Learned estimates of DFT results (not simulated directly).

According to ML-HSE, Ba9 Na14 O18 Rb4 (C2/m, monoclinic) has an estimated band gap of 3.55 eV.